PbAl2O5 (space group Cmcm, no. 63) by ML-r2SCAN+U and HSE06 -> high-frequency dielectric constant 3.75
KZnHP2O7 (space group P-1, no. 2) by ML-r²SCAN -> high-frequency dielectric constant 2.51
Mn3W3O8 (space group C2/m, no. 12) by ML-HSE06 -> high-frequency dielectric constant 5.75
CsBaPaO4 (space group I4mm, no. 107) by ML-r²SCAN -> ε∞ (r2SCAN) 3.74
LaScCo2O6 (space group P42/m, no. 84) by ML-r²SCAN -> ε∞ (r2SCAN) 7.36
RbLiUTe3 (space group Cmcm) by ML-HSE06 -> high-frequency dielectric constant 5.96
CdBeTe2 (space group R3m, no. 160) by ML-r²SCAN -> ε∞ (r2SCAN) 7.34
NaSrB3S6 (space group Cc, no. 9) by ML-HSE06 -> high-frequency dielectric constant 3.74
K3BiO3 (space group C2/m) by ML-r²SCAN -> high-frequency dielectric constant 3.04
YRh3O6 (space group C2/m, no. 12) by ML-HSE06 -> high-frequency dielectric constant 5.60
CaMg2B4C2O12 (space group C2/m) by ML-r²SCAN -> high-frequency dielectric constant 2.69
NaCS2 (space group Cc, no. 9) by ML-r²SCAN -> ε∞ (r2SCAN) 3.61